Compound & Symmetry & Method & B/G \\
\hline
In₂Sc & Fmmm & ML-DFT-r2SCAN & 1.90 \\
LuGe3 & Pm-3m & ML-DFT-r2SCAN & 3.43 \\
In₂Pt₃Zr₂ & R3m & ML-DFT-r2SCAN & 3.52 \\
In₂BiSe₃ & Immm & ML-r²SCAN+rVV10 & 2.99 \\
Pd2PtAu3Al4 & P-4m2 & ML-DFT-r2SCAN & 4.46 \\
TaMgO₄ & C2/m & ML-r²SCAN+U & 2.82 \\
Be₃Ge₂ & P4/mbm & ML-DFT-r2SCAN & 2.15 \\
La4Zn14Cr7Cu8Ir28Rh2 & P1 & ML-DFT-r2SCAN & 2.48 \\
Au₆TaMg & P4/mmm & ML-DFT-r2SCAN & 4.84 \\
Y5LaW4 & P4/mmm & ML-DFT-r2SCAN & 1.99 \\
WRb₂Br₆ & Fm-3m & ML-r²SCAN+U+rVV10 & 2.30 \\
Al₄Zr₇Li₂C₈ & C2/m & ML-DFT-r2SCAN & 1.31 \\
Y5Al3Zn2Au15 & I4mm & ML-DFT-r2SCAN & 3.88 \\
Al₂SnLa₂ & P4/mbm & ML-DFT-r2SCAN & 1.76 \\
SrInO₄B & Pnma & ML-r²SCAN+U & 2.65 \\
Ni₂CaF₆ & P-31m & ML-DFT-r2SCAN & 2.45 \\
Au₅Pd₅Ni₂ & C2/m & ML-DFT-r2SCAN & 3.97 \\
ordered Mg₀.₅Zn₀.₅Sc₃AlSe₇ & P1 & ML-r²SCAN+rVV10 & 2.13 \\
ordered ScSb₀.₂As₀.₈ & R-3m & ML-r²SCAN+rVV10 & 1.61 \\
X1-Er₂SiO₅ & - & ML-DFT-r2SCAN & 2.21 \\
CuPdFe₂ & P4/mmm & ML-DFT-r2SCAN & 2.70 \\
Nb₄VSi₃ & I4/mcm & ML-DFT-r2SCAN & 1.71 \\
In4BeTe7 & Pmn21 & ML-r²SCAN+rVV10 & 1.78 \\
In₅Sb₂Te₂O & P4/nmm & ML-DFT-r2SCAN & 2.69 \\